Values estimated by a neural network for real and hypothetical materials (not first-principles results).

| Formula | Symmetry | Case | Method | Remark | Formation energy at the VBM for charge state 0 [eV] |
|---|---|---|---|---|---|
| BaAl2O(BO3)2 | R32 | N_O center, in the growth limit that most favours this defect | ML-r²SCAN with HSE06 band edges | further charges may be stable | 2.66 |
| Y3BO6 | Cmc21 | O vacancy, in the growth that favours it most | ML-r²SCAN with HSE06 band edges | further charges may be stable | 2.00 |
| Ba2CaO3 (barium calcium oxide) | P-31m | Mn_Ca center, in the growth limit that most favours this defect | ML-r²SCAN with HSE06 band edges | further charges may be stable | 0.71 |
| gallium monotelluride | C2/m | Sb_Te center, in the growth limit that most favours this defect | ML-r²SCAN+rVV10 with HSE06 band edges | further charges may be stable | 1.00 |
| Ba3InSe4Br | I4/mcm | vanadium incorporated on the In sublattice, in the growth limit that most favours this defect | ML-r²SCAN+rVV10 with HSE06 band edges | further charges may be stable | 0.53 |
| CdBe2Se3 (cadmium beryllium selenide) | Cc | Be_Cd center, in the growth limit that most favours this defect | ML-r²SCAN with HSE06 band edges | further charges may be stable | 0.18 |
| CuZn2InS4 | I-42m | Hf on Zn's site, in the growth that favours it most | ML-r²SCAN with HSE06 band edges | further charges may be stable | 2.81 |
| CsAlSeS | Cc | V_Se center, in the growth limit that most favours this defect | ML-r²SCAN with HSE06 band edges | further charges may be stable | 1.39 |
| CdZn4Se4S | Imm2 | Cl_S center, in the growth limit that most favours this defect | ML-r²SCAN with HSE06 band edges | further charges may be stable | 1.22 |
| Li3Be15P11 (lithium beryllium phosphide) | P42/nmc | Be_P center, in the growth limit that most favours this defect | ML-r²SCAN+rVV10 with HSE06 band edges | further charges may be stable | 2.51 |
| Hg3MgTe4 | I-42m | interstitial Te, in the growth that favours it most | ML-r²SCAN+rVV10 with HSE06 band edges | further charges may be stable | 1.57 |
| Ga4SbAs3 | P-43m | C_As center, in the growth limit that most favours this defect | ML-r²SCAN+rVV10 with HSE06 band edges | further charges may be stable | 2.06 |
| In7AlP8 (indium aluminum phosphide) | F-43m | Mg_In center, in the growth limit that most favours this defect | ML-r²SCAN+rVV10 with HSE06 band edges | further charges may be stable | 1.17 |
| SrSi4O9 | P-6c2 | interstitial Si, in the growth that favours it most | ML-r²SCAN with HSE06 band edges | further charges may be stable | 5.66 |
| SrBi2O4 (strontium bismuth oxide) | C2/m | La_Sr center, in the growth limit that most favours this defect | ML-r²SCAN with HSE06 band edges | further charges may be stable | 1.35 |
| LaAl3N4 | Cm | Al vacancy, in the growth that favours it most | ML-r²SCAN with HSE06 band edges | further charges may be stable | 4.56 |